Output of a DFT surrogate for materials that may not exist (not calculations)

At the ML-DFT-r2SCAN level, ZrCo36Sn23 (R3, #146) shows a DOS at the Fermi level of 0.48 per eV per atom.